Calculated results with some random noise added

{"compound": "cuprite Cu2O", "system": "N interstitial, q = -1", "method": "approximate r2SCAN", "remark": "At the lowest form the closed shell isn't the lowest electronic state; In HSE06 the form with 2 unpaired electrons is 0.26 eV lower, and its own barrier is 1.32 eV", "diffusion barrier (in all three dimensions) [eV]": 1.3}
{"compound": "silicon", "system": "B_Si + V_Si complex carrying total charge -1, unpaired electrons: 2", "method": "approximate r2SCAN", "kinetic barrier to long-range diffusion (in all three dimensions) [eV]": 2.77}
{"compound": "orthorhombic Si2N2O", "system": "Co on interstitial sites in the +1 charge state, unpaired electrons: 2", "method": "approximate r2SCAN", "migration barrier (along [0 0 1]) [eV]": 0.47}
{"compound": "ZnO", "system": "diffusing Si interstitials in the +4 charge state, wurtzite", "method": "approximate r2SCAN", "migration enthalpy (within the (0 0 1) plane) [eV]": 2.17}
{"compound": "GeO2", "system": "interstitially diffusing Fe in charge state +2, α-quartz, unpaired electrons: 4", "method": "approximate HSE06", "diffusion barrier (along [0 0 1]) [eV]": 0.05}
{"compound": "α-Al2O3", "system": "substitutional Mg on the Al sublattice diffusing with a Al vacancy, q = -4", "method": "approximate r2SCAN", "remark": "1 of the search's elastic bands or relaxations gave no result, which could hide a lower path; The guest and the vacancy have formal charges of one sign, so they may repel, and be kept together only by the definition", "activation energy for migration (within the (0 0 1) plane) [eV]": 2.86}
{"compound": "ZnS", "system": "+3 state of Mo on interstitial sites, zinc-blende, unpaired electrons: 3", "method": "approximate HSE06", "kinetic barrier to long-range diffusion (in all three dimensions) [eV]": 1.23}
{"compound": "ZnSe", "system": "interstitial B atoms [+3], zinc-blende", "method": "approximate r2SCAN", "diffusion barrier (in all three dimensions) [eV]": 1}
{"compound": "Ru", "space_group": "P63/mmc", "system": "Mg substituting Ru and migrating via a Ru vacancy, hcp", "method": "approximate r2SCAN", "long-range migration barrier (in all three dimensions) [eV]": 2.62}
{"compound": "SiC", "space_group": "F-43m", "system": "vacancy-mediated antimony diffusion, 3C, on Si's site, paired with a vacancy of Si, charge 0, unpaired electrons: 1", "method": "approximate HSE06", "activation energy for migration (in all three dimensions) [eV]": 4.89}
{"compound": "HfZrO4", "space_group": "Pc", "system": "migration of interstitial B, ordered ferroelectric, charge +3", "method": "approximate r2SCAN", "migration enthalpy (along [1 0 0]) [eV]": 0.89}
{"compound": "monoclinic HfO2", "system": "-1 state of interstitially diffusing H", "method": "approximate r2SCAN", "remark": "The r2SCAN search in the smaller supercell gave a path whose top lies 0.5 eV above this path's highest saddle in that same cell", "energy barrier for diffusion (excluding formation) (within the (1 0 0) plane) [eV]": 1.38}
{"compound": "SrTiO3", "space_group": "I4/mcm", "system": "arsenic migration by the interstitial mechanism, tetragonal, charge +5", "method": "approximate r2SCAN", "diffusion barrier (in all three dimensions) [eV]": 1.83}
{"compound": "BeO", "space_group": "P63mc", "system": "migration of interstitial F, wurtzite, charge +1", "method": "approximate r2SCAN", "remark": "At the highest saddle the closed shell isn't the lowest electronic state", "energy barrier for diffusion (excluding formation) (in all three dimensions) [eV]": 2.44}
{"compound": "C", "system": "+1 state of Li on interstitial sites, diamond-cubic", "method": "approximate r2SCAN", "rate-limiting migration barrier (in all three dimensions) [eV]": 2.17}
{"compound": "crystalline InGaZnO4, with Ga and Zn ordered in rows", "system": "La atom at an interstitial site [+3]", "method": "approximate r2SCAN", "remark": "In r2SCAN another form that isn't compact lies up to 0.5 eV below the one that the barrier counts from", "diffusion barrier (along [0 1 0]) [eV]": 1.67}